Surrogate-model predictions

| compound | theory | remark | work of separation [J/m²] |
|---|---|---|---|
| monoclinic TaON(100) covered by cubic BaS(100) | ML-r²SCAN+rVV10 | - | 0.61 |
| P63/mmc V2AlC(0001) on C2/c LiTa3O8(010) | ML-r²SCAN+rVV10 | this method failed a lab check: work of separation | 2.58 |